Machine-learning estimates, not calculations

Within ML-predicted hybrid DFT (HSE06), Li on Hf's site next to W on Hf's site in monoclinic HfO2 (P21/c) is found to have a pair binding energy for Fermi level at the host's own trapped hole's level (isolated defects minus complex) of -0.25 eV.

A complex of a substitutional Al atom and a substitutional Ni atom in diamond cubic Si was studied in ML-estimated hybrid DFT (HSE06), where its pair binding energy for EF at the VBM (isolated defects minus complex) equals 1.27 eV.

A complex of C on the Zr site and Mg on the Zr site in baddeleyite (ZrO₂) was studied in ML-hybrid DFT (HSE06) (remark: shallow levels aren't counted), where its transition level ε(2−/4−) measured from the VBM equals 4.49 eV.

Within ML-hybrid DFT (HSE06), a complex of Fe on the Si site and the N interstitial in α-quartz SiO₂ (P3₂21) is found to have a pair binding energy for Fe_Si′ + Nᵢ× → (Fe_Si–Nᵢ)′ (isolated defects minus complex) of 0.63 eV.

N migration by the interstitial mechanism in SiC (P63mc) (4H, charge +3) was studied in estimated hybrid DFT (HSE06), where its migration barrier equals 2.29 eV.

Ti on C's site next to interstitial Cl in C (Fd-3m) was studied in ML-predicted hybrid DFT (HSE06), where its pair binding energy for Ti_C× + Clᵢ′ → (Ti_C–Clᵢ)′ (isolated defects minus complex) equals 1.9 eV.

A complex of F on the N site and the Ni interstitial in wurtzite GaN (P6₃mc) was studied in surrogate hybrid DFT (HSE06), where its pair binding energy for F_N•• + Niᵢ• → (F_N–Niᵢ)••• (isolated defects minus complex) equals -1.18 eV.

A complex of As on the O site and P on the O site in alpha-Al₂O₃ (R3̄c) was studied in ML-estimated hybrid DFT (HSE06) (remark: shallow levels aren't counted), where its transition level ε(4+/3+) measured from the VBM equals 1.38 eV.

Within ML-estimated hybrid DFT (HSE06), a complex of B on the Ge site and F on the Ge site in zinc-blende SiGe (F4̄3m) (atomically ordered alloy) (remark: shallow levels aren't counted) is found to have a transition level ε(2+/+) measured from the VBM of 0.43 eV.

A complex of a substitutional Zn atom and the Li interstitial in diamond-cubic Ge was studied in ML-predicted hybrid DFT (HSE06), where its pair binding energy for EF at the VBM (isolated defects minus complex) equals 0.71 eV.